Estimates from a network trained on simulations (not first-principles results)

ML-r²SCAN predicts that K2Li2HfS4 [C2/m] has a mean lattice thermal conductivity with one isotope of each element at 300 K by the Boltzmann equation in r2SCAN of 2.0 W/(m K).
ML-r²SCAN predicts that SrGeSeS [Pbcm, orthorhombic] (absolute temperature 300 K) has an isotopically pure lattice thermal conductivity of 2.4 W/(m K).